Neural-network predictions (not first-principles results):

1. amorphous Hf41Pd28Y22W9 oxide: ML-DFT (r2SCAN) (remark: a learned potential made the glass) static dielectric constant 18.1
2. SbAsS$_{3}$ (No. 62), Te atom occupying a Sb lattice site (Te$_{Sb}$): an ML model of the study of a defect (r2SCAN+rVV10, against HSE06's band edges) (remark: further charges may be stable) E$_{form}$ (mid-gap Fermi level, growth conditions favoring the defect) 0.38 eV
3. Zr$_{73}$Ta$_{19}$B$_{8}$ metallic glass: ML-DFT (r2SCAN) (remark: a learned potential made the glass; the modulus is about 15% above a fully relaxed glass's) modulus of elasticity 77 GPa
4. TiAl(101) on Y2SiO5(−111) (X2 oxyorthosilicate structure): ML-r2SCAN+rVV10 (remark: this method failed a lab check) work of separation (WoS) 1.40 J m-2
5. (010) BiMgO$_{3}$ surface (No. 14), from the bulk band edges: ML-hybrid DFT (HSE06) ionization potential 6.19 eV
6. Cu2TaSi (Pmmn): ML-DFT (r2SCAN) bulk modulus B$_{0}$ 192 GPa
7. ScSe2 (C2/m), As on Se's site, in the growth that favours it most: ML-r2SCAN with HSE06 band edges (remark: further charges may be stable) defect formation enthalpy with the Fermi energy at midgap 1.75 eV
8. K2Li3I5 (C2/m): ML-r2SCAN+rVV10 m$_{h}$* 1.58 m_e
9. (10$\bar{1}$) CdKBr$_{2}$Cl surface (No. 11), from the bulk band edges: ML-r2SCAN+rVV10 ionization potential 6.89 eV
10. EuTmCuS3 (Cmcm), neutral S vacancy, S-rich: ML-DFT (r2SCAN) formation enthalpy 4.21 eV
11. crystalline NbTaN2 on amorphous ZrO2 with 2 O/nm² between them: ML-DFT (r2SCAN) (remark: a learned potential made the glass) work per unit area to separate the interface without relaxation 4.08 J m-2
12. BaP$_{2}$O$_{6}$ (No. 160), temperature: 300: ML-r2SCAN+rVV10 isotopically pure average lattice thermal conductivity at 300 K (r2SCAN, BTE) 1.34 W/mK
13. PdRb$_{2}$Cl$_{3}$F (No. 38): ML-r2SCAN+rVV10 m$_{h}$* 6.1 m_e
14. amorphous As77Nb23 oxynitride with 10% N: an ML model of a learned potential density 4.11 g/cm3
15. Nd$_{6}$Y$_{9}$Si$_{5}$Ag$_{5}$S$_{35}$ (No. 15): ML-DFT (r2SCAN) (remark: without LO-TO splitting) top zone-centre optical mode 553 1/cm
16. (101) Co$_{3}$Fe$_{4}$ surface (No. 139): ML-DFT (r2SCAN) energy of adsorption of H$_{2}$O (r²SCAN meta-GGA) -0.64 eV